Approximate values: calculated results with some random noise added.

For the hole barrier from the lower sheet into the upper for WSe2 on HfNCl (remark: this method failed a lab check: barrier for holes), the approximate r2SCAN+rVV10 with HSE06 band edges value is about -2.05 eV.
Method: approximate r2SCAN+rVV10 with HSE06 band edges; property: hole barrier from the lower sheet into the upper; structure: the 2D heterostructure MoSSe/PtSeS (remark: this method failed a lab check: barrier for holes); value: -1.32 eV.
Going by approximate r2SCAN+rVV10 with HSE06 band edges, the hole barrier from the lower sheet into the upper for Mo0.75W0.25Te2 on PtSe2 (remark: this method failed a lab check: barrier for holes) should be about -0.91 eV.
Approximate r2SCAN+rVV10 with HSE06 band edges hole barrier from the lower sheet into the upper for the 2D heterostructure BN/WSi2N4 (remark: this method failed a lab check: barrier for holes): 0.83 eV.
